Machine-learning estimates, not calculations

crystal	space group	system	theory	remark	result
beta-Ga2O3	-	(Sr_Ga–Te_O) defect complex	ML-hybrid DFT (HSE06)	shallow levels aren't counted	(3+/1+) charge transition level above the VBM 1.35 eV
diamond cubic Si	Fd-3m	Ag on Si's site next to interstitial Cr	surrogate hybrid DFT (HSE06)	shallow levels aren't counted	(0/1−) charge transition level above the VBM 0.89 eV
wurtzite AlN	-	(As_N–Si_Al) defect complex	ML-predicted hybrid DFT (HSE06)	shallow levels aren't counted	(1+/1−) charge transition level above the VBM 5.07 eV
monoclinic HfO2	-	(Ag_Hf–Sr_Hf) defect complex	estimated hybrid DFT (HSE06)	shallow levels aren't counted	(3−/4−) charge transition level above the VBM 2.5 eV
zincblende SiGe	F-43m, no. 216	(P_Si–Pd_Ge) defect complex, ordered mixed crystal	ML-predicted hybrid DFT (HSE06)	shallow levels aren't counted	(1+/0) charge transition level above the VBM 0.27 eV
monoclinic ZrO2	P21/c	Ag on Zr's site next to Cd on Zr's site	surrogate hybrid DFT (HSE06)	shallow levels aren't counted	(1+/0) charge transition level above the VBM 0.46 eV
rutile TiO2	P42/mnm	Ga on O's site next to interstitial K	estimated hybrid DFT (HSE06)	shallow levels aren't counted	(1+/0) charge transition level above the VBM 2.43 eV
alpha-Al2O3	R-3c, no. 167	(La_Al–Mn_Al) defect complex	ML-estimated hybrid DFT (HSE06)	shallow levels aren't counted	(1+/0) charge transition level above the VBM 2.27 eV
cubic Sc2O3	Ia-3, no. 206	(Mg_Sc–Re_Sc) defect complex	ML-hybrid DFT (HSE06)	shallow levels aren't counted	(1+/0) charge transition level above the VBM 3.39 eV
hexagonal GaN	-	(Mo_Ga–Cr_i) defect complex	surrogate hybrid DFT (HSE06)	shallow levels aren't counted	(4+/3+) charge transition level above the VBM 0.58 eV
tetragonal TiSrO3	-	(Hf_Ti–O_Sr) defect complex	ML-predicted hybrid DFT (HSE06)	shallow levels aren't counted	(2−/3−) charge transition level above the VBM 3.23 eV
bixbyite In2O3	-	(Be_In–Se_O) defect complex	ML-predicted hybrid DFT (HSE06)	shallow levels aren't counted	(3+/1+) charge transition level above the VBM 1.42 eV
wurtzite BeO	P6_3mc, no. 186	(F_O–Sr_Be) defect complex	surrogate hybrid DFT (HSE06)	shallow levels aren't counted	(1+/1−) charge transition level above the VBM 7.18 eV
diamond (C)	-	defect pair of sulfur at a substitutional site and vanadium at an interstitial site	ML-predicted hybrid DFT (HSE06)	shallow levels aren't counted	(1+/0) charge transition level above the VBM 3.43 eV
4H-SiC	P63mc	interstitial Cl next to interstitial H	estimated hybrid DFT (HSE06)	shallow levels aren't counted	(2+/0) charge transition level above the VBM 1.17 eV
ZrHfO4	Pc, no. 7	(La_Zr–Sr_Zr) defect complex, ordered mixed crystal	ML-estimated hybrid DFT (HSE06)	shallow levels aren't counted	(1+/0) charge transition level above the VBM 0.6 eV